Surrogate-model predictions

Within surrogate r2SCAN+rVV10, Rh(100) [Fm-3m] on Nb₃Au(100) [Pm-3n] is found to have a work of separation of 5.5 J/m².
Ti₂GaC(0001) [P6₃/mmc] on BN(0001) [P6₃/mmc] was studied in surrogate r2SCAN+rVV10 (remark: this method failed a lab check: work of separation), where its work of separation equals 1.2 J/m².
Within surrogate r2SCAN+rVV10, RuB₂(110) [Pmmn] on WO₃(001) [P4/nmm] (remark: this method failed a lab check: work of separation) is found to have a work of separation of 1.2 J/m².
Pd₃S(001) [Cmcm] on YAlO₃(100) [Pnma] was studied in surrogate r2SCAN+rVV10 (remark: this method failed a lab check: work of separation), where its work of separation equals 1.1 J/m².